Approximate values from a learned model for known or invented materials (not calculations):

compound & space group & system & theory & remark & result \\
\hline
BaZn8Sn4Ge4 & P321 & - & ML-DFT-PBEsol & - & energy of formation -0.1 eV per atom \\
amorphous gallium-indium-germanium-tellurium (72 at.% Ga, 6 at.% In, 7 at.% Ge and 15 at.% Te) & - & - & ML-r²SCAN with HSE06's shift & a learned potential made the glass; this method failed a lab check & predicted Tauc gap 0.7 eV \\
LiNdSeO4 & Pbcn & (130) surface & ML-DFT-r2SCAN & - & surface energy 0.6 J/m² \\
C15H17N3O2 & P21 & (100) surface & ML-r²SCAN+rVV10 & - & surface energy 0.1 J/m² \\
amorphous (Zr$_{0.61}$Hf$_{0.24}$Ti$_{0.15}$)O$_2$ & - & - & ML-r²SCAN+rVV10 & a learned potential made the glass & density 6.3 g/cm³ \\
ZnFeVO$_5$ & C2/c, no. 15 & - & ML-r²SCAN+U & - & hole mass 2.9 m_e \\
amorphous S47Mg40Al13 oxide & - & - & ML-DFT-r2SCAN & a learned potential made the glass & formation energy -2.6 eV/atom \\
CaGe(PO$_4$)$_2$ & C2/c, no. 15 & - & ML-DFT-r2SCAN & - & electronic permittivity 2.9 \\
Cd (0001)/ZrO$_2$ (001) (baddeleyite structure) interface & - & - & ML-r²SCAN+rVV10 & this method failed a lab check & work of separation 0.6 J/m² \\
1L-α-In$_2$Se$_3$ (tetrahedral In down)/Ru (10$\bar{1}$0) interface & - & - & ML-r²SCAN+rVV10 with HSE06 band edges & this method failed a lab check & electron barrier 0.2 eV \\
NbAl$_3$ (niobium trialuminide) & I4/mmm, no. 139 & neutral Al-site vacancy (VAl), Al-rich growth conditions & ML-DFT-r2SCAN & - & defect formation energy 2.5 eV \\
amorphous Si-La-Al-O (cation ratio Si:La:Al = 75:22:3) & - & - & ML-DFT-HSE06 & a learned potential made the glass & predicted gap with tail states 5.8 eV \\